Properties predicted by machine learning for real and hypothetical materials (not calculations).

[ML-r2SCAN+rVV10] Cs2SrHgF6 [Fm-3m, No. 225]: D_calc = 5.45 g/cm³
[ML-r2SCAN with HSE06 band edges] interface between EuSi2 and GaSb (100) (remark: this method failed a lab check): Schottky barrier Φp = 0.27 eV
[ML-r2SCAN meta-GGA] Ca30Mg12Al7Cu21Sn7 [Pmm2, No. 25]: imaginary part of the interband dielectric function at 0.75 eV = 45.5
[ML-r2SCAN meta-GGA] La3Se4 [Cmmm]: imaginary part of the interband dielectric function at 1.5 eV = 0.74